Estimates from a network trained on simulations for possibly hypothetical materials (not calculations).

| formula | symmetry | theory | visible light transmittance of a 10 nm film [%] |
|---|---|---|---|
| Cu2AgIn | Pmmn | ML-r2SCAN | 51.1 |